A fitted model's guesses.

formula, symmetry, case, functional, remark, result
"In0.25Al0.75As0.5625P0.4375/In0.3125Al0.6875As heterostructure, pseudomorphic on In0.125Al0.875As(001)", -, -, ML-HSE06 + spin-orbit coupling, this method failed a lab check, VBO (first layer − the second layer) -0.3 eV
monoclinic Al2SiTe6, "C2/c, No. 15", "(101) surface plane, from the bulk band edges", ML-r²SCAN+rVV10, -, ionization potential 5.4 eV
LiNbO3-type MgSnO3, -, vacancy on the O sublattice (V_O), ML-r²SCAN with HSE06 band edges, further charges may be stable, transition level ε(+/0) measured from the VBM 2.9 eV
Ga in Ti at 600 K, -, -, ML-r2SCAN, -, intergranular segregation free energy -0.2 eV
Gd3Si5 on diamond(110), -, -, ML-r²SCAN with HSE06 band edges, this method failed a lab check; 4f levels left out, electron injection barrier 4.2 eV
glassy Ga9Ge50Te32S9 (at.%), -, -, ML-r²SCAN+rVV10, a learned potential made the glass, Young's modulus of elasticity 41 GPa
orthorhombic HfZr2N, "Cmc21, No. 36", -, ML-PBEsol + spin-orbit coupling, -, room-temperature resistivity 64 uOhm cm
tetragonal CaAc3La2Fe6O18, "I-4, No. 82", -, ML-r²SCAN+U, -, bulk modulus B 165 GPa
KSi18As6, P-31m, -, ML-r2SCAN, -, predicted bandgap 0.1 eV
monoclinic Na3OBr, "C2, No. 5", vacancy on the Na sublattice (V_Na), ML-r²SCAN with HSE06 band edges, further charges may be stable, transition level ε(+/0) measured from the VBM 0.7 eV
rhombohedral Y2TbAu2As2, "R-3m, No. 166", (0001) surface plane, ML-r2SCAN, -, vacuum work function 4.1 eV
"Ge(110) covered by KN3(100), fit 2", -, -, ML-r²SCAN+rVV10 with HSE06 band edges, -, VBO (film − the substrate) -3.4 eV